ML-r2SCAN shifted to the HSE06 gap gives Rb3YSb2O6 in P-31m an ordinary-ray index of refraction at a wavelength of 589 nm of 2.0.
ML-r2SCAN shifted to the HSE06 gap predicts that KCuHgF6 in P312 has an ordinary-ray index of refraction at a wavelength of 589 nm of 1.7.
ML-r2SCAN+U shifted to the HSE06 gap predicts that Ba₅Sm₈Mg₄O₂₁ in I4/m, no. 87 has an ordinary-ray index of refraction at a wavelength of 589 nm of 2.0.
ML-r2SCAN shifted to the HSE06 gap gives RaSbPtO₆ in P312, no. 149 an ordinary-ray index of refraction at a wavelength of 589 nm of 1.9.
ML-r2SCAN shifted to the HSE06 gap gives Sr₃TiO₅ in P4/ncc, no. 130 an ordinary-ray index of refraction at a wavelength of 589 nm of 1.9.
ML-r2SCAN shifted to the HSE06 gap predicts that Na2Pr2Zr3O10 in I4/mmm has an ordinary-ray index of refraction at a wavelength of 589 nm of 1.9.
ML-r2SCAN+rVV10 shifted to the HSE06 gap predicts that Cs₂CaBr₄ in I4/mmm, no. 139 has an ordinary-ray index of refraction at a wavelength of 589 nm of 1.7.
ML-r2SCAN+rVV10 shifted to the HSE06 gap gives K₂CaCl₄ in I4/mmm, no. 139 an ordinary-ray index of refraction at a wavelength of 589 nm of 1.6.
ML-r2SCAN shifted to the HSE06 gap predicts that CaGaP₂ in R3m, no. 160 has an ordinary-ray index of refraction at a wavelength of 589 nm of 3.6.
ML-r2SCAN+rVV10 shifted to the HSE06 gap gives KI₂ in I4/mmm, no. 139 an ordinary-ray index of refraction at a wavelength of 589 nm of 2.0.
ML-r2SCAN+U shifted to the HSE06 gap gives In₂AlSbO₆ in R3, no. 146 an ordinary-ray index of refraction at a wavelength of 589 nm of 2.2.
ML-r2SCAN+rVV10 shifted to the HSE06 gap gives Sr3TeS6 in R-3c an ordinary-ray index of refraction at a wavelength of 589 nm of 2.7.
ML-r2SCAN shifted to the HSE06 gap gives Ca₃ScRhO₆ in R3̄c, no. 167 an ordinary-ray index of refraction at a wavelength of 589 nm of 2.1.
ML-r2SCAN shifted to the HSE06 gap predicts that NaHoO₂ in I4₁/amd, no. 141 has an ordinary-ray index of refraction at a wavelength of 589 nm of 1.9.
ML-r2SCAN+rVV10 shifted to the HSE06 gap predicts that FrKLi₂Se₂ in P4mm, no. 99 has an ordinary-ray index of refraction at a wavelength of 589 nm of 2.1.
ML-r2SCAN+rVV10 shifted to the HSE06 gap gives Ba5Bi3N in I4/mcm an ordinary-ray index of refraction at a wavelength of 589 nm of 3.9.
ML-r2SCAN shifted to the HSE06 gap gives barium zirconium borate in R3̄c, no. 167 an ordinary-ray index of refraction at a wavelength of 589 nm of 1.8.
ML-r2SCAN+rVV10 shifted to the HSE06 gap predicts that K₂CdBr₂F₂ in I4/mmm, no. 139 has an ordinary-ray index of refraction at a wavelength of 589 nm of 1.7.
ML-r2SCAN+rVV10 shifted to the HSE06 gap predicts that Cs₄Ga₃YS₈ in R3̄m, no. 166 has an ordinary-ray index of refraction at a wavelength of 589 nm of 2.2.
ML-r2SCAN+rVV10 shifted to the HSE06 gap gives Cs₂EuCl₄ in I4/mmm, no. 139 an ordinary-ray index of refraction at a wavelength of 589 nm of 1.6.
ML-r2SCAN+rVV10 shifted to the HSE06 gap gives Rb₆Te₂O in P3̄m1, no. 164 an ordinary-ray index of refraction at a wavelength of 589 nm of 2.1.
ML-r2SCAN+rVV10 shifted to the HSE06 gap gives Cs2MnSnS4 in I-4 an ordinary-ray index of refraction at a wavelength of 589 nm of 2.2.
ML-r2SCAN+U shifted to the HSE06 gap gives La₃AlV₃CrO₁₂ in R3, no. 146 an ordinary-ray index of refraction at a wavelength of 589 nm of 2.5.
ML-r2SCAN+rVV10 shifted to the HSE06 gap predicts that Nb₃SBr₄Cl₃ in P3m1, no. 156 has an ordinary-ray index of refraction at a wavelength of 589 nm of 2.4.